# Properties predicted by machine learning for possibly hypothetical materials

ML-HSE06+D3 run on Pb₂As₂Se₅ (P4/mbm) finished: estimated band gap Eg = 0.54 eV